Estimates from a network trained on simulations.

* Bi₂Ge₃Te₆ (R3̄m): ML-r²SCAN and r²SCAN+rVV10 high-frequency relative permittivity 31.7
* In₂₄NbV₇O₅₆ (Fmm2): ML-HSE06 hybrid DFT high-frequency relative permittivity 4.37
* LiLaSi₂Te₆ (P2₁/c): ML-HSE06 hybrid DFT high-frequency relative permittivity 7.94
* BaMg₂Se₃ (Cmc2₁): ML-r²SCANh high-frequency relative permittivity 4.52
* ordered Rb₂Te₀.₈Se₀.₂ (I4/m): ML-r2SCAN meta-GGA ε_elec from r2SCAN 3.31
* LiSb₃S₅ (P3̄): ML-r2SCAN meta-GGA ε_elec from r2SCAN 9.2
* UOBr4 (R3m): ML-r2SCAN meta-GGA high-frequency relative permittivity 4.43
* MgSiPN (Pmn2₁): ML-r2SCAN meta-GGA high-frequency relative permittivity 5.94
* KDySe₂ (R3̄m): ML-r²SCAN and r²SCAN+rVV10 high-frequency relative permittivity 5.08
* YSc₃S₆ (Cmcm): ML-HSE06 hybrid DFT high-frequency relative permittivity 6.65
* C₁₀H₁₅NO (P2₁): ML-r²SCAN and r²SCAN+rVV10 high-frequency relative permittivity 2.59
* LaYO₂(TiN₂) (P3m1): ML-HSE06 hybrid DFT high-frequency relative permittivity 6.38
* CaPrS2F (Aem2): ML-r²SCAN and r²SCAN+rVV10 high-frequency relative permittivity 5.22
* CsSn₂Br₃ (Cmcm): ML-HSE06 hybrid DFT high-frequency relative permittivity 5.43
* LaAu(CO₃)₂ (C2/c): ML-HSE06 hybrid DFT high-frequency relative permittivity 3.02
* MnInO(AsO₄) (P2₁/c): ML-HSE06 hybrid DFT high-frequency relative permittivity 3.34